Estimates for ideal, clean interfaces

We ran ML-estimated r2SCAN+rVV10 on Cmc21 WP2(010) on P-3m1 MgCl2(0001) (remark: this method failed a lab check: work of separation) and found that its work of separation (WoS) is 0.17 J/m^2.

We ran ML-estimated r2SCAN+rVV10 on palladium diarsenide (111) grown on tantalum digermanide (0001) and found that its work of separation (WoS) is 2.53 J/m^2.

When nickel monosilicide (011) with an iridium (111) overlayer is calculated with ML-estimated r2SCAN+rVV10 (remark: this method has passed no lab check, and failed one on pairs that react), the interfacial cleavage energy is 4.19 J/m^2.

When strontium metaantimonate (11-20) grown on gallium germanium telluride (0001) is calculated with ML-estimated r2SCAN+rVV10, the work of separation (WoS) is 0.34 J/m^2.

When Cmcm TaB(010) on Immm CsS(101) is calculated with ML-estimated r2SCAN+rVV10 (remark: this method failed a lab check: work of separation), the work of separation (WoS) is 0.75 J/m^2.

When TbZn (100) grown on strontium (10-10) is calculated with ML-estimated r2SCAN+rVV10, the work of separation (WoS) is 1.39 J/m^2.

We ran ML-estimated r2SCAN+rVV10 on trititanium aluminide (0001) grown on barium magnesium tungstate (111) (remark: this method failed a lab check: work of separation) and found that its work of separation (WoS) is 1.76 J/m^2.

We ran ML-estimated r2SCAN+rVV10 on silver (100) grown on Sr₃Ti₂O₇ (001) (remark: this method failed a lab check: work of separation) and found that its work of separation (WoS) is 0.72 J/m^2.